Surrogate-model predictions

With surrogate HSE06 hybrid DFT, we obtain for the (N_{Ge} + Naᵢ) complex in Ge-I an E_bind for neutral pair from neutral constituents (positive if bound) of 1.28 eV.

Calculations on the (Niᵢ + Siᵢ) complex in diamond cubic Si with surrogate HSE06 hybrid DFT yield an E_bind for Niᵢ⁰ + Siᵢ²⁺ -> (Niᵢ-Siᵢ)²⁺ (positive if bound) of 0.45 eV.

With ML-estimated HSE06 hybrid DFT, we obtain for the (B_{Ga} + Na_{Ga}) complex in α-GaN an E_bind for B_{Ga}⁰ + Na_{Ga}⁻ -> (B_{Ga}-Na_{Ga})⁻ (positive if bound) of 0.78 eV.

Calculations on the (Mo_{Ga} + S_{O}) complex in monoclinic Ga₂O₃ with ML-HSE06 hybrid DFT (remark: shallow levels aren't counted) yield a (2+/+) level relative to the valence band maximum of 1.97 eV.

Calculations on the (Ca_{Sn} + Te_{O}) complex in rutile SnO₂ with ML-predicted HSE06 hybrid DFT yield an E_bind for Ca_{Sn}⁰ + Te_{O}²⁺ -> (Ca_{Sn}-Te_{O})²⁺ (positive if bound) of 3.96 eV.

With ML-HSE06 hybrid DFT, we obtain for the (Si_{N} + Sr_{Si}) complex in beta-Si₃N₄ an E_bind for Si_{N}⁺ + Sr_{Si}⁰ -> (Si_{N}-Sr_{Si})⁺ (positive if bound) of 3.97 eV.

With estimated HSE06 hybrid DFT, we obtain for Mg on In's site next to P on In's site in bixbyite In2O3 (Ia-3) (remark: shallow levels aren't counted) a (2+/+) level relative to the valence band maximum of 0.5 eV.

Calculations on the (As_{Zr} + Sc_{Zr}) complex in monoclinic ZrO₂ with ML-estimated HSE06 hybrid DFT (remark: shallow levels aren't counted) yield a (2-/4-) level's depth below the conduction band minimum of 0.43 eV.

Calculations on the (Sr_{Ga} + Hᵢ) complex in InGaZnO₄ (P2/m, no. 10) (ordered alloy structure) with ML-estimated HSE06 hybrid DFT yield an E_bind for Sr_{Ga}⁻ + Hᵢ⁺ -> (Sr_{Ga}-Hᵢ)⁰ (positive if bound) of 0.72 eV.

Calculations on Ba on Al's site next to Sr on Al's site in wurtzite AlN (P63mc) with ML-HSE06 hybrid DFT yield an E_bind for Ba_{Al}⁰ + Sr_{Al}⁰ -> (Ba_{Al}-Sr_{Al})⁰ (positive if bound) of 0.83 eV.

With estimated HSE06 hybrid DFT, we obtain for a C substitutional on O next to a vanadium interstitial defect in α-Al₂O₃ (R3̄c, no. 167) an E_bind for C_{O}⁺ + vanadiumᵢ²⁺ -> (C_{O}-vanadiumᵢ)³⁺ (positive if bound) of 1.41 eV.

With ML-estimated HSE06 hybrid DFT, we obtain for the (Fe_{Hf} + Niᵢ) complex in ferroelectric orthorhombic HfO₂ (remark: shallow levels aren't counted) a (4+/3+) level relative to the valence band maximum of 0.34 eV.

Calculations on the (Ga_{C} + N_{C}) complex in 3C-SiC (F4̄3m, no. 216) with estimated HSE06 hybrid DFT yield an E_bind for neutral pair from neutral constituents (positive if bound) of 1.83 eV.

Calculations on W on In's site next to interstitial vanadium (V, which isn't a vacancy) in zinc-blende InP (F-43m) with surrogate HSE06 hybrid DFT yield an E_bind for W_{In}⁺ + vanadiumᵢ⁰ -> (W_{In}-vanadiumᵢ)⁺ (positive if bound) of 0.95 eV.

With ML-predicted HSE06 hybrid DFT, we obtain for the (F_{O} + W_{Be}) complex in wurtzite BeO an E_bind for F_{O}⁻ + W_{Be}⁰ -> (F_{O}-W_{Be})⁻ (positive if bound) of 3.57 eV.

Calculations on the (Na_{W} + P_{W}) complex in 2H-WS₂ with estimated HSE06 hybrid DFT yield an E_bind for Na_{W}²⁻ + P_{W}⁻ -> (Na_{W}-P_{W})³⁻ (positive if bound) of 0.01 eV.

With ML-HSE06 hybrid DFT, we obtain for the (Re_{Cu} + Kᵢ) complex in cuprite Cu₂O an E_bind for neutral pair from neutral constituents (positive if bound) of 0.1 eV.

Calculations on the (v_{Sb} + Liᵢ) complex in zincblende GaSb with ML-HSE06 hybrid DFT yield an E_bind for v_{Sb}⁻ + Liᵢ⁺ + 2 e⁻ -> (v_{Sb}-Liᵢ)²⁻ (positive if bound) of 0.97 eV.

With estimated HSE06 hybrid DFT, we obtain for the (Sc_{Ti} + v_{Ti}) complex in rutile TiO₂ (P4₂/mnm, no. 136) an E_bind for Sc_{Ti}⁻ + v_{Ti}⁰ -> (Sc_{Ti}-v_{Ti})⁻ (positive if bound) of 0.05 eV.

Calculations on the (Al_{Zr} + Te_{O}) complex in ordered Hf₀.₅Zr₀.₅O₂ (Pc, no. 7) (ordered alloy structure) with ML-HSE06 hybrid DFT yield an E_bind for Al_{Zr}⁻ + Te_{O}⁰ -> (Al_{Zr}-Te_{O})⁻ (positive if bound) of 1.24 eV.

Calculations on La diffusing interstitially in zincblende BN (3+ charge state) with ML-r2SCAN meta-GGA yield a migration barrier of 2.97 eV.

With ML-estimated HSE06 hybrid DFT, we obtain for the (v_{P} + Naᵢ) complex in zincblende GaP (F4̄3m, no. 216) an E_bind for neutral pair from neutral constituents (positive if bound) of 2.12 eV.

With estimated HSE06 hybrid DFT, we obtain for the (Be_{Ca} + Fᵢ) complex in CaF₂ (Fm3̄m, no. 225) an E_bind for Be_{Ca}⁰ + Fᵢ⁻ -> (Be_{Ca}-Fᵢ)⁻ (positive if bound) of 0.56 eV.

With ML-estimated HSE06 hybrid DFT, we obtain for the (Zn_{Si} + Zr_{Si}) complex in low quartz (SiO₂) an E_bind for Zn_{Si}⁻ + Zr_{Si}⁰ -> (Zn_{Si}-Zr_{Si})⁻ (positive if bound) of 0.4 eV.